Throughout this document, values are a machine-learned model's estimates of what the named functional would produce, not calculations or measurements. Some random noise has been added.

[surrogate DFT-r2SCAN] The impurity-modified work of separation for Sb(0001) deposited over a sheet density of 4.8e14 H atoms per cm² on Ti-terminated 211 MAX-type Ti₂SnC(0001) (remark: not checked against measurements) is 1.33 J/m2.
This section concerns Pd(111) deposited over 9.4 atoms/nm² of N on ζ-Fe2N-type Mo₂C(101) (remark: this method has passed no lab check, and failed one on pairs that react), whose work of separation in surrogate r2SCAN+rVV10 is 2.1 J/m2.
[surrogate r2SCAN+rVV10] The separation energy per unit area (after relaxation, impurity kept on the side that minimizes the energy) for the RuAl(110)/Hf-terminated orthorhombic perovskite-type SrHfO₃(101) junction incorporating N at a dose of 1.3e15 cm^-2 (remark: this method failed a lab check: a work of adhesion's change between two substrates) is about 0.6 J/m2.
The work of separation (relaxed, with the impurity staying on whichever surface gives the lower energy) that surrogate r2SCAN+rVV10 assigns to W(110) on SrO-terminated cubic perovskite-type SrTiO₃(001) with 1.2e15 Mn atoms per square centimetre trapped beneath the film (remark: this method failed a lab check: a work of adhesion's change between two substrates) is about 1.7 J/m2.
Note on CuZn(110) on FeSi-type CoSi(110) with O at 12.9 atoms per nm² where the two meet (remark: this method has passed no lab check, and failed one on pairs that react): relaxed work of separation (impurity left on the energetically preferred surface) with surrogate r2SCAN+rVV10 is 1.1 J/m2.
Method: surrogate DFT-r2SCAN; property: relaxed separation work; structure: the Al(111)-on-CrB-type TaB(111) interface carrying Zr impurities at 4.9e14 cm⁻² (remark: not checked against measurements); value: 3.6 J/m2.
We report the surrogate r2SCAN+rVV10 interfacial work of separation for the TiN(001)-on-B-terminated CuAl2-type Ta₂B(001) interface carrying 2.2 atoms of S per square nanometre (remark: this method has passed no lab check, and failed one on pairs that react) as 1.1 J/m2.
The short answer is that the surrogate r2SCAN+rVV10 relaxed separation work (lower of the values for leaving the impurity on the film or on the substrate) for Ni(111)/rhombohedral trifluoride-type AlF₃(112̄0) with 13.0 atoms of O per square nanometre between film and substrate (remark: this method failed a lab check: a work of adhesion's change between two substrates) is 0.6 J/m2.
According to surrogate r2SCAN+rVV10, the relaxed work of adhesion for Ni(001) deposited over S at a dose of 1.2e15 cm^-2 on rock salt-type TiN(001) (remark: this method has passed no lab check, and failed one on pairs that react) equals about 1.6 J/m2.
If you need the work of separation after relaxation for the CuAu(101)/rock salt-type NaF(001) boundary decorated with 6.4 atoms/nm² of S (remark: not checked against measurements), surrogate DFT-r2SCAN gives about 0.2 J/m2.
Checked the surrogate r2SCAN+rVV10 relaxed work of separation (cost per unit area of detaching the film, with the impurity on the more favourable face) for a film of Tl(0001) on ζ-Fe2N-type Mo₂C(110) with F at a coverage of 3/4 ML at the interface (remark: this method has passed no lab check, and failed one on pairs that react) and got 0.8 J/m2.
For Ca(001) bonded to Ga₂O₃(100) (β-gallia type) with 9.1 O atoms per square nanometre in between (remark: this method failed a lab check: a work of adhesion's change between two substrates), the surrogate r2SCAN+rVV10 relaxed separation work is about 1.29 J/m2.
Within the surrogate r2SCAN+rVV10 approximation, the relaxed separation energy per unit area for a layer of Sn(100) on a substrate of wolframite-type ZnWO₄(010) with F at a coverage of 0.20 ML sandwiched between them (remark: this method failed a lab check: a work of adhesion's change between two substrates) takes the value 0.4 J/m2.
